Estimates, from a fitted model

# ML-estimated band gap [electron volts]; ML-estimated volume per atom [Å³]
Ba0.3Cs0.7Fe2Se3 0.58, 27.2
KO4PPb 4.45, 15.51
Mn0.04Fe0.96SeCl7 [P1, triclinic] 2.24, 27.6
SOF2 6.81, 16.27
Ba4H2S9Sn3 2.42, 25.6
Na2S0.9Mo0.1O4 [Fm-3m, cubic] 4.32, 12.98
In0.22Ga0.78N 2.55, 12.26
BaBeP2Sr 1.46, 25.0